the scandium (0001)/molybdenum disilicide (101) (molybdenum disilicide type) interface was studied in ML-r2SCAN+rVV10 (remark: this method failed a lab check), where its work of separation equals 3.99 J/m2.

Within ML-DFT-HSE06, TiGe6(BH4)4F24 (I222) is found to have a predicted energy band gap of 4.82 eV.

Within ML-DFT-r2SCAN, Sr2Mn3Si2Sn2Au3 (R-3m) is found to have an E_form of -0.45 eV atom⁻¹.

C12H20AuF6N4P (P-1) was studied in ML-r2SCAN+rVV10, where its electron band mass equals 4.2 m0.

Within ML-r2SCAN with hybrid band edges, Mg0.6Ta0.4O1.16N0.29 on top of gallium nitride (remark: a learned potential made the glass; this method failed a lab check) is found to have an electron tunneling barrier of 1.17 eV.

Na5BaTaP4 (Cc) was studied in ML-r2SCAN+rVV10, where its electron band mass equals 1.23 m0.

amorphous SiO2/HfO2 with a dipole layer of Nb oxide (3.6×10¹⁴ cations/cm²) was studied in ML-DFT-r2SCAN (remark: a learned potential made the glass; this method failed a lab check; the HfO2 is largely crystalline), where its gate threshold voltage shift equals -0.238 V.

Al0.75Ga0.25As/InP0.8125Sb0.1875 on InP(001) was studied in ML-HSE06 + spin-orbit coupling (remark: this method failed a lab check), where its CBO (InP0.8125Sb0.1875 − Al0.75Ga0.25As) equals -0.49 eV.